Values estimated by a neural network:

Formula, Space group, Functional, Electron effective mass m* [mₑ]
SrLi2Te2, I4/mmm, ML-r2SCAN+rVV10, 0.4